Estimated by a model fitted to DFT

1. film of TaIrTe$_{4}$(001) on Nd(0001): estimated r²SCAN+rVV10 W$_{sep}$ 1.8 J/m2
2. Fm-3m ZrN(100) on Pnma SrNbO3(100): estimated r²SCAN+rVV10 W$_{sep}$ 1.9 J/m2